Estimated by a model fitted to DFT

## indium monotelluride (110) [Fm-3m] on lanthanum copper oxyselenide (100) [P4/nmm]
ML-predicted r2SCAN+rVV10 results
remark: this method failed a lab check: work of separation
work of separation per unit area: 0.7 J/m2

## strontium(10-11) [P6_3/mmc] on thulium oxyiodide (001) [P4/nmm]
ML-predicted r2SCAN+rVV10 results
remark: this method failed a lab check: work of separation
work of separation per unit area: 0.8 J/m2

## zirconium monosilicide (111) [Cmcm] on dihafnium sulfide (10-12) [P6_3/mmc]
ML-predicted r2SCAN+rVV10 results
work of separation per unit area: 3 J/m2

## R-3m Bi3Se4(0001) on P63/mmc Al5C3N(0001)
ML-predicted r2SCAN+rVV10 results
remark: this method failed a lab check: work of separation
work of separation per unit area: 0.4 J/m2

## diiridium phosphide (100) [Fm-3m] on barium molybdate (001) [I4_1/a]
ML-predicted r2SCAN+rVV10 results
remark: this method failed a lab check: work of separation
work of separation per unit area: 1.1 J/m2

## magnesium carbonate (10-14) [R-3c] on Na2HgO2(001) [I4/mmm]
ML-predicted r2SCAN+rVV10 results
work of separation per unit area: 0.3 J/m2

## Ir2Si(001) [Pnma] on hafnium digermanide (010) [Cmcm]
ML-predicted r2SCAN+rVV10 results
work of separation per unit area: 3.7 J/m2

## P4/mmm FePt(001) on P4/nmm PrOBr(001)
ML-predicted r2SCAN+rVV10 results
remark: this method failed a lab check: work of separation
work of separation per unit area: 0.7 J/m2

## barium titanate (110) [P4mm] on lithium iodide (100) [Fm-3m]
ML-predicted r2SCAN+rVV10 results
work of separation per unit area: 0.7 J/m2

## Pm-3m HoMg(110) on Fd-3m ScNi2(100)
ML-predicted r2SCAN+rVV10 results
work of separation per unit area: 3 J/m2

## Zr5Si3(10-10) [P6_3/mcm] on scandium monogermanide (111) [Cmcm]
ML-predicted r2SCAN+rVV10 results
work of separation per unit area: 3 J/m2

## Au(111) on ReB2(11−20) (rhenium diboride structure)
ML-predicted r2SCAN+rVV10 results
remark: this method has passed no lab check, and failed one on pairs that react
interface separation energy: 3.1 J/m2

## LiAlSi(100) [F-43m] on cadmium germanium arsenide (100) [I-42d]
ML-predicted r2SCAN+rVV10 results
work of separation per unit area: 1.7 J/m2

## Co2MnGe(110) [Fm-3m] on InGaN2(100) [Pmc2_1] [wurtzite (11-20)]
ML-predicted r2SCAN+rVV10 results
remark: this method failed a lab check: work of separation
work of separation per unit area: 2.4 J/m2

## cadmium telluride (111)B [F-43m] on K2Pt(111) [Fm-3m]
ML-predicted r2SCAN+rVV10 results
work of separation per unit area: 0.8 J/m2

## titanium monoboride (101) [Pnma] on KErTe2(0001) [R-3m]
ML-predicted r2SCAN+rVV10 results
remark: this method failed a lab check: work of separation
work of separation per unit area: 1 J/m2